At the ML-r²SCAN+U level, trigonal Mn₃FeW₄Se₁₆ in P3̄m1 shows a predicted band gap of 0.0 eV. At the ML-r2SCAN level, YPd12Bi3 in P4/mmm shows a predicted band gap of 0.0 eV.